Estimated by a model fitted to DFT

| formula | functional | remark | work of separation [J/m²] |
|---|---|---|---|
| NbC(100) on a BaAgSb(10$\bar{1}$2) substrate | ML-estimated r2SCAN+rVV10 | this method failed a lab check: work of separation | 1.02 |
| InGaN$_{2}$(010) [wurtzite (10-10)] on a cubic ZnS(100) substrate | ML-estimated r2SCAN+rVV10 | - | 1.62 |